Calculated results with some random noise added

| compound | case | theory | remark | (+1/0) level relative to the valence band maximum [eV] |
|---|---|---|---|---|
| 3C-SiC | boron–vacancy complex (B_Si–Va_C) | approximate hybrid DFT (HSE06) | at or just beyond a band edge in HSE06 | 2.7 |